Estimates for ideal, clean interfaces

Within ML-r²SCAN+rVV10, SrSn2As2(0001) grown on Ge4As2Te7(0001) (remark: this method failed a lab check: work of separation) is found to have a work per unit area to separate the interface into two free surfaces of 0.5 J/m².